| crystal | space group | case | method | remark | result |
|---|---|---|---|---|---|
| β-Al1.5In0.25Ga0.25O3/β-AlIn0.25Ga0.75O3 heterojunction, coherently strained to (001)-oriented β-Al1.25Sc0.25Ga0.5O3 | - | - | an ML model of a dielectric-dependent hybrid + SOC | this method failed a lab check | valence band lineup (β-Al1.5In0.25Ga0.25O3 measured from β-AlIn0.25Ga0.75O3) -0.15 eV |
| ScB2 contact to InGaP2(110) | - | - | ML-r²SCAN | - | interface energy E_int 0.79 J/m^2 |
| tetragonal Al2InGa3As4P2 | No. 115 | Mg dopant on an In site (MgIn) | ML-r2SCAN with HSE06 band edges | further charges may be stable | acceptor ionization energy (0/-) 0.04 eV |
| Y3Ge | P42/n | (121) surface | ML-r²SCAN | - | work function Φ 3.16 eV |